Source of all values: a machine-learned model estimating the named method's output, not calculations or measurements. Some random noise has been added.

Here the relaxed interfacial work of separation for the Ag(111)/TiSi-terminated Ti5Si3(10-11) (Mn5Si3 structure) interface with O at 1/2 monolayer coverage (remark: this method has passed no lab check, and failed one on pairs that react) is given by ML-r²SCAN+rVV10 as 1.27 J m⁻².
Note on the Sb(0001)-on-LaOBr(001) (matlockite structure) interface carrying Cl at an areal density of 4.4 nm^-2 (remark: not checked against measurements): relaxed separation work with ML-r2SCAN is 0.0 J m⁻².
Modelling Os(0001) on Nb2O5(111) (B-type pentoxide structure) with a sheet density of 4.0e14 B atoms per cm² trapped beneath the film (remark: not checked against measurements) with ML-r2SCAN, one finds that the interfacial work of separation is 1.2 J m⁻².
With exchange and correlation described by ML-r²SCAN+rVV10, the relaxed separation work for the Ta(110)/MoSi2(001) (molybdenum disilicide structure) boundary decorated with 0.83 ML of S (remark: this method has passed no lab check, and failed one on pairs that react) is 1.3 J m⁻².
With exchange and correlation described by ML-r2SCAN, the interfacial work of separation for a layer of Cu(001) on a substrate of TaSi2(0001) (C40 structure) with N at a coverage of 3/4 ML sandwiched between them (remark: not checked against measurements) is about 1.37 J m⁻².
We consider the AgMg(110)/ScB2(10-11) (aluminium diboride structure) interface after the addition of 2.4 Cl atoms per square nanometre (remark: this method has passed no lab check, and failed one on pairs that react), for which the ML-r²SCAN+rVV10 work of separation after relaxation is 1.3 J m⁻².
With the ML-r2SCAN functional, the work of separation for HfSi2(111) (C49 structure) coated with Nb(110), with O at 1.07 monolayer coverage at the boundary (remark: not checked against measurements) works out to 0.58 J m⁻².
The entry for CoSi(110) (FeSi structure) covered first with 3/4 ML of O and then with CuZn(110) (remark: not checked against measurements) records the ML-r2SCAN relaxed work of separation (cost per unit area of detaching the film, with the impurity on the more favourable face) as 0.8 J m⁻².
ML-r²SCAN+rVV10 | an overlayer of Al(111) on LiF(001) (rock salt structure) with 1.0e15 atoms/cm² of Mg at the buried interface (remark: this method failed a lab check: a work of adhesion's change between two substrates) | relaxed separation work | 0.35 J m⁻²
